Values estimated by a neural network for materials that may not exist (not calculations)

the interface of In<sub>0.5625</sub>Ga<sub>0.4375</sub>As<sub>0.875</sub>P<sub>0.125</sub> with Al<sub>0.75</sub>Ga<sub>0.25</sub>As<sub>0.5625</sub>Sb<sub>0.4375</sub> on InP(001) was studied in ML-HSE06+SOC (remark: this method failed a lab check), where its CBM of Al<sub>0.75</sub>Ga<sub>0.25</sub>As<sub>0.5625</sub>Sb<sub>0.4375</sub> relative to In<sub>0.5625</sub>Ga<sub>0.4375</sub>As<sub>0.875</sub>P<sub>0.125</sub> equals 0.92 eV.
Within ML-HSE06+SOC, ZnSe/In0.4375Ga0.5625P on GaAs(001) (remark: this method failed a lab check) is found to have a CBM of In<sub>0.4375</sub>Ga<sub>0.5625</sub>P relative to ZnSe of 0.06 eV.
the interface of Si<sub>0.375</sub>Ge<sub>0.53125</sub>Sn<sub>0.09375</sub> with AlGaAs (Al fraction 0.4375) on GaAs(110) was studied in ML-HSE06+SOC (remark: this method failed a lab check), where its CBM of Al<sub>0.4375</sub>Ga<sub>0.5625</sub>As relative to Si<sub>0.375</sub>Ge<sub>0.53125</sub>Sn<sub>0.09375</sub> equals 0.42 eV.
the interface of AlGaAs (Al fraction 0.9375) with Al<sub>0.9375</sub>Ga<sub>0.0625</sub>As<sub>0.9375</sub>P<sub>0.0625</sub> on GaAs(001) was studied in ML-HSE06+SOC (remark: this method failed a lab check), where its CBM of Al<sub>0.9375</sub>Ga<sub>0.0625</sub>As<sub>0.9375</sub>P<sub>0.0625</sub> relative to Al<sub>0.9375</sub>Ga<sub>0.0625</sub>As equals -0.03 eV.
Within ML-HSE06+SOC, the interface of ZnSe with ZnMgTe (Zn fraction 0.5625) on InAs(001) (remark: this method failed a lab check) is found to have a CBM of Zn<sub>0.5625</sub>Mg<sub>0.4375</sub>Te relative to ZnSe of 1.06 eV.
ZnSe/Zn0.5Mg0.5Se on InP(001) was studied in ML-HSE06+SOC (remark: this method failed a lab check), where its CBM of Zn<sub>0.5</sub>Mg<sub>0.5</sub>Se relative to ZnSe equals 0.25 eV.
Within ML-HSE06+SOC, CdTe/Hg0.4375Mg0.5625Te on CdTe(110) (remark: this method failed a lab check) is found to have a CBM of Hg<sub>0.4375</sub>Mg<sub>0.5625</sub>Te relative to CdTe of -0.09 eV.
the interface of ZnCdSe (Zn fraction 0.3125) with GaAsSb (Sb fraction 0.8125) on AlP(001) was studied in ML-HSE06+SOC (remark: this method failed a lab check), where its CBM of GaAs<sub>0.1875</sub>Sb<sub>0.8125</sub> relative to Zn<sub>0.3125</sub>Cd<sub>0.6875</sub>Se equals 0.43 eV.
Within ML-HSE06+SOC, the interface of SiGe (Ge fraction 0.0625) with SiGe (Ge fraction 0.9375) on Si<sub>0.25</sub>Ge<sub>0.75</sub>(001) (remark: this method failed a lab check) is found to have a CBM of Si<sub>0.0625</sub>Ge<sub>0.9375</sub> relative to Si<sub>0.9375</sub>Ge<sub>0.0625</sub> of 0.70 eV.
Within ML-HSE06+SOC, Zn0.5Cd0.5Se/Al0.625Ga0.375As0.5Sb0.5 on InP(001) (remark: this method failed a lab check) is found to have a CBM of Al<sub>0.625</sub>Ga<sub>0.375</sub>As<sub>0.5</sub>Sb<sub>0.5</sub> relative to Zn<sub>0.5</sub>Cd<sub>0.5</sub>Se of 0.91 eV.
Si0.25Ge0.75/Si0.5Ge0.5 on Si(001) was studied in ML-HSE06+SOC (remark: this method failed a lab check), where its CBM of Si<sub>0.5</sub>Ge<sub>0.5</sub> relative to Si<sub>0.25</sub>Ge<sub>0.75</sub> equals -0.10 eV.
Within ML-HSE06+SOC, the interface of InGaP (In fraction 0.3125) with AlGaAs (Al fraction 0.3125) on GaAs(001) (remark: this method failed a lab check) is found to have a CBM of Al<sub>0.3125</sub>Ga<sub>0.6875</sub>As relative to In<sub>0.3125</sub>Ga<sub>0.6875</sub>P of -0.01 eV.
the interface of InGaP (In fraction 0.4375) with SiSn (Sn fraction 0.03125) on Sn(110) was studied in ML-HSE06+SOC (remark: this method failed a lab check), where its CBM of Si<sub>0.96875</sub>Sn<sub>0.03125</sub> relative to In<sub>0.4375</sub>Ga<sub>0.5625</sub>P equals -0.29 eV.
Within ML-HSE06+SOC, In0.25Al0.75N/In0.3125Al0.6875N on Al0.3125Ga0.6875N(10−10) (remark: this method failed a lab check) is found to have a CBM of In<sub>0.3125</sub>Al<sub>0.6875</sub>N relative to In<sub>0.25</sub>Al<sub>0.75</sub>N of -0.25 eV.
Within ML-HSE06+SOC, the interface of InAs with HgZnTe (Hg fraction 0.0625) on In<sub>0.5625</sub>Ga<sub>0.4375</sub>As(110) (remark: this method failed a lab check) is found to have a CBM of Hg<sub>0.0625</sub>Zn<sub>0.9375</sub>Te relative to InAs of 1.33 eV.
Within ML-HSE06+SOC, the interface of InGaAs (In fraction 0.5625) with InP on GaSb(001) (remark: this method failed a lab check) is found to have a CBM of InP relative to In<sub>0.5625</sub>Ga<sub>0.4375</sub>As of 0.41 eV.